Predictions of a model fitted to DFT:

ML-HSE06 with spin-orbit coupling where it matters, over all directions gives Al3Tl3Ga2N8 in P1 a mean electron mass of 0.195 electron masses.
ML-r²SCAN predicts that Ge₀.₆Hf₀.₄O₂ glass (remark: a learned potential made the glass) has a static dielectric constant of 10.7.
ML-r²SCAN+rVV10 predicts that La3IrS2 in I4/mmm has a predicted band gap of 0.00 eV.
ML-r²SCAN gives the (10-1) surface of Al2Hf3N5 in C2/m a surface energy of 1.52 J/m².
ML-HSE06 gives substitutional N on the O site in FeCl₃O₉ in No. 173 (remark: further charges may be stable) a transition level above valence band (0/-1) of 2.39 eV.
ML-HSE06 gives interstitial W in WCu₂Te₄ in No. 217 (remark: further charges may be stable) a transition level above valence band (0/-1) of 1.03 eV.
ML-r²SCAN+rVV10 with HSE06 band edges predicts that the CuZn(110)/orthorhombic perovskite-type yttrium orthoaluminate (100) interface has an electron barrier of 3.28 eV.
ML-r²SCAN predicts that the (110) TiPb₂O₄ surface in No. 135 has an ionization potential of 4.64 eV.
an ML model of the study of adsorption in HSE06+D4 (starting from r²SCAN's structures) gives the (001) HfBa₂O₄ surface in No. 139 an adsorption energy of H by HSE06+D4 of 0.88 eV.
ML-r²SCAN gives W6B2C in P312 a predicted band gap of 0.00 eV.
ML-r²SCAN+U gives one cobalt and one platinum atom with their lattice sites swapped in platinum cobaltate in No. 166 (charge: 0) an energy to exchange two nearby atoms of 3.35 eV.
ML-r²SCAN gives the (11-2) Hf₅CaN₆ surface in No. 12 a surface energy of 1.50 J/m².
ML-r²SCAN gives glassy Ni₀.₄₇Zn₀.₁₉P₀.₃₄ (remark: a learned potential made the glass) a density of 6.58 g/cm³.
an ML model of a dielectric-dependent hybrid with spin–orbit coupling predicts that the β-Al₁.₅In₀.₂₅Ga₀.₂₅O₃/β-Al₀.₇₅In₀.₂₅GaO₃ heterojunction grown on β-Al₁.₂₅In₀.₅Ga₀.₂₅O₃(001) (remark: this method failed a lab check) has a hole barrier from the first layer into the second of -0.26 eV.
ML-r²SCAN predicts that Ti₅NiSc in No. 123 has a shear modulus of 46.2 GPa.
ML-HSE06 with spin–orbit coupling predicts that the InAsP (P content 37.5%)/AlAsSb (Sb content 75%) heterojunction grown on In₀.₃₁₂₅Ga₀.₆₈₇₅As(001) (remark: this method failed a lab check) has an electron barrier from the first layer into the second of 0.73 eV.
ML-r²SCAN+rVV10 gives Hf₀.₆₁Si₀.₂₃Sc₀.₁₆O₁.₉₂ glass (remark: a learned potential made the glass) a density of 7.01 g/cm³.
ML-r²SCAN+rVV10 predicts that the (011) AlThGe₂ surface in No. 62 has a surface energy of 1.16 J/m².
ML-r²SCAN gives a-SiO₂/(Dy,Li)O_x/a-HfO₂ (Dy:Li = 50:50 in the interlayer) (remark: a learned potential made the glass; this method failed a lab check; the HfO2 is largely crystalline) a threshold shift of -0.677 V.
ML-r²SCAN+rVV10 gives Mg₃Tl₄Cl₁₀ in No. 136 a bulk modulus of 32.7 GPa.
ML-r²SCAN gives Ga₅Zr₃ in No. 63 a shear modulus of 66 GPa.
ML-r²SCAN predicts that Ga₃Au₆Pr₂ in No. 2 (remark: without LO-TO splitting) has a top optical phonon of 208 cm⁻¹.
an ML model of a dielectric-dependent hybrid with spin–orbit coupling gives β-Al0.75In0.5Ga0.75O3/β-AlIn0.25Ga0.75O3 on β-Ga2O3(001) (remark: this method failed a lab check) a hole barrier from the first layer into the second of 0.25 eV.
ML-r²SCAN+U and HSE06 predicts that tavorite-type iron fluorosulfate in No. 15 has an electronic permittivity of 3.14.
ML-r²SCAN+rVV10 with HSE06 band edges predicts that the lead(001)/sinoite-type disilicon dinitride oxide (110) interface has an electron barrier of 4.21 eV.
ML-HSE06 gives GaInAg₂O₄ in No. 164 an electronic permittivity of 4.82.
ML-r²SCAN gives Sn₂In₂BeK₂F₁₀ in No. 6 an energy of formation of -2.64 eV per atom.
ML-r²SCAN gives RbHTeO₃ in No. 58 an electronic permittivity of 3.02.
ML-r²SCAN with HSE06's shift gives Ga₀.₂₁Pb₀.₀₇Sb₀.₅₄S₀.₁₈ glass (remark: a learned potential made the glass; this method failed a lab check) a predicted Tauc gap of 0.29 eV.
ML-r²SCAN gives Er2Re3Si5 in P4/mnc a plasma frequency of 1.90 eV.
ML-r²SCAN gives a BeNb/zirconia stack, with 4.5 interfacial O atoms per nm² (remark: a learned potential made the glass; this method failed a lab check) an effective work function of 3.84 eV.
ML-HSE06 predicts that InSbSeS2 in Pnma has an electronic permittivity of 9.0.